Machine-learning estimates for materials that may not exist

At the ML-r²SCAN level, Sr3AgAl3Ge2 [Amm2, orthorhombic] shows a reflectance (λ = 450 nm) of 55 %.

According to ML-r²SCAN shifted to the HSE06 gap, RePN4 [P21/m, monoclinic] has a real part of the complex refractive index at 589 nm of 3.0.

According to ML-r²SCAN, YTi5Co4Cu5O [P4mm, tetragonal] has an RMS Fermi velocity of 2.8 ×10⁵ m/s.

According to ML-r²SCAN+U, BaMn2As2O8 [I41/acd, tetragonal] (for T = 300 K) has a frequency at which the normalised accumulated lattice thermal conductivity reaches 50% of 46 cm-1.